Predictions of a model fitted to DFT for materials that may not exist:

[ML-r2SCAN+U] ordered Y2Mo0.5W0.5O6 [No. 15], calculated at 300 K: κ_ph = 2.6 W/m·K
[ML-r2SCAN] BaSmCu7Si2ClO13 [No. 129], calculated at 300 K: κ_ph = 2.3 W/m·K
[ML-r2SCAN] wurtz-stannite Li2CdGeO4, calculated at 300 K: κ_ph = 7 W/m·K
[ML-r2SCAN] Ba7Zr2Ta4O21 [No. 166], calculated at 300 K: κ_ph = 3.2 W/m·K
[ML-r2SCAN+rVV10] BrSnON [No. 29], calculated at 300 K: κ_ph = 1.4 W/m·K
[ML-r2SCAN+rVV10] Ba2CaSe3 [No. 2], calculated at 300 K: κ_ph = 2.6 W/m·K
[ML-r2SCAN] ordered HgGeSb0.5P1.5 [No. 5], calculated at 300 K: κ_ph = 1.5 W/m·K
[ML-r2SCAN] CuSc7O12 [No. 148], calculated at 300 K: κ_ph = 9 W/m·K
[ML-r2SCAN] ordered Ba1.5Sr0.5CdO4 [No. 4], calculated at 300 K: κ_ph = 1.2 W/m·K
[ML-r2SCAN] La5P3Se3 [Pmm2], at 300 K: κ_ph = 5 W/m·K
[ML-r2SCAN+rVV10] MgSnPAs [No. 24], calculated at 300 K: κ_ph = 14 W/m·K
[ML-r2SCAN] ZnSe2 [No. 205], calculated at 300 K: κ_ph = 1.4 W/m·K